Estimated by a model fitted to DFT

CaI2(0001)/Ca4As2O(001) junction | surrogate r2SCAN+rVV10 | work of separation (WoS) 0.19 J m-2
Fm-3m Cu(100) on Cmce Ga(100) | surrogate r2SCAN+rVV10 | work of separation (WoS) 2.4 J m-2